Machine-learning estimates, not calculations

ML-HSE06 run on wurtzite ZnO, substitutional Re on the Zn site with a vacant O site as its nearest neighbour (remark: shallow levels aren't counted) finished: thermodynamic charge transition level (+4/+3) from the valence band = 0.4 eV
ML-HSE06 run on bixbyite Y2O3, first-neighbour pair formed by an interstitial Mn atom and one H atom in an interstitial position (remark: shallow levels aren't counted) finished: transition level above valence band (+1/0) = 3.19 eV
ML-estimated HSE06 run on θ-Al2O3, nearest-neighbour configuration of Mg at a site normally held by Al and the W-on-Al substitution (remark: shallow levels aren't counted) finished: E(0/-1) − E_VBM = 4.97 eV
ML-predicted HSE06 run on wurtzite GaN, Mn_Ga-Mn_Ga complex (remark: shallow levels aren't counted) finished: position of the 0/-1 level above the VBM = 1.69 eV
ML-estimated HSE06 run on polar orthorhombic HfO2, 1NN complex of N substituting for O with substitutional N on the O site (remark: shallow levels aren't counted) finished: +3/+2 level, VBM-referenced = 1.72 eV
ML-predicted HSE06 run on diamond (C), Ge on C's site next to interstitial N (remark: shallow levels aren't counted) finished: transition level above valence band (0/-1) = 3.16 eV
estimated HSE06 run on diamond cubic Si [Fd-3m], one Na atom in an interstitial position and S occupying one Si site on neighbouring sites (remark: shallow levels aren't counted) finished: (+2/+1) level measured from the valence band maximum = 0.09 eV
ML-estimated HSE06 run on alpha-quartz SiO2 [P3221], Sb in place of one Si atom paired with a H interstitial (remark: shallow levels aren't counted) finished: transition level for 0/-2 relative to the VBM = 6.75 eV